These calculated values have been blurred a little, so none is exact.

For the grain boundary segregation free energy of Rh alloyed with Cd (T = 700 K), approximate r²SCAN yields -0.8 eV.
The approximate HSE prediction for the E(Ge site, 3rd atomic layer of Ge) − E(main interface site) of Si0.5Ge0.5 on Ge(001) with a substitutional Mg impurity (Ge or Si site) at the interface (1.55×10¹⁴ per cm²) (remark: the alloy is an ordered stand-in) is 0.0 eV.
In approximate r²SCAN, the binding energy of the complex for (Hf_{Al}–N_{O}) (q = +4) formed from Hf_{Al} (q = +1) + N_{O} (q = +3) (> 0 is attractive) associated with a Hf_{Al}-N_{O} pair in alpha-Al2O3 (R-3c) (remark: Hf_Al–N_O(+4) may not be converged) is about -1.6 eV.
The approximate r²SCAN functional places the grain boundary segregation free energy for Al alloyed with Zr (T = 450 K) at about -0.42 eV.
Turning to vacancy-mediated Zn diffusion on the Mg sublattice in MgO (-2 charge state) (remark: 1 of the search's elastic bands or relaxations gave no result, which could hide a lower path), the approximate HSE highest transition-state energy among solute hops amounts to 1.10 eV.
For a system consisting of rhombohedral Al2O3(0001) grown on SrZn2As2(0001), the approximate r²SCAN+rVV10 with HSE06 band edges VBO (Al2O3 relative to SrZn2As2) is about -3.99 eV.
With exchange and correlation described by approximate r²SCAN, the Eb (solute–vacancy, positive = attractive) for vacancy-mediated Mn diffusion on the Au sublattice in Au is 0.06 eV.
Entry for R-3m B13C2(01-12) on Pm-3m Po(110): approximate r²SCAN+rVV10 W_sep = 1.4 J/m2.
Going by approximate r²SCAN, the transition level ε(+/−) measured from the VBM for a Ga_{Al}-Hf_{Al} pair in θ-Al2O3 (C2/m) should be 5.12 eV.
[approximate HSE] The metastable transition level ε(4+/3+) measured down from the CBM for a vacancy of Te next to a vacancy of Te in ZnTe (F-43m) (remark: v_Te–v_Te can rearrange into a lower defect) is 2.38 eV.
Going by approximate HSE, the energy barrier for migration within the (0 0 1) plane for P migration by the vacancy mechanism in AlN (P63mc, wurtzite, on N's site, paired with a vacancy of N, charge +1) should be about 5.1 eV.
The short answer is that the approximate r²SCAN VBO (Al0.25Ga0.75N relative to GaN) for the Al0.25Ga0.75N-on-GaN(0001) heterointerface is -0.1 eV.
Question: For a-Ti0.33Si0.67/Si interface model 2 with In_Si in plane 4 (site 1, 4 Si in the first shell), what is the segregation energy ΔE_seg vs. bulk in approximate HSE06 + spin-orbit coupling? Answer: -0.19 eV.
Approximate HSE06 + spin-orbit coupling predicts the segregation energy ΔE_seg vs. bulk for Ga for Si in plane 5 (site 3, with 1 Ge and 3 Si as neighbours) at a contact of amorphous Ti0.50(Si,Ge)0.50 on Si0.5Ge0.5, wide sample 3 to be -0.2 eV.
Evaluating the binding energy of the complex for (Al_{Hf}–Sr_{Hf}) (q = -1) formed from Al_{Hf} (q = -1) + Sr_{Hf} (q = 0) (> 0 is attractive) for Al on Hf's site next to Sr on Hf's site in HfZrO4 (Pc, an ordered alloy) (remark: the host may rearrange around Al_Hf–Sr_Hf(-1)) with approximate HSE gives about 1.2 eV.
